crystal & method & free energy of grain boundary segregation [eV] \\
\hline
Cu(Tl) alloy at 900 K & ML-r²SCAN & -0.7 \\